* CaCu3Mn3O12Ru [No. 148]: ML-r²SCAN+U Debye temperature T_D 666 K
* Ag3CaSi [No. 148]: ML-r2SCAN Debye temperature T_D 231 K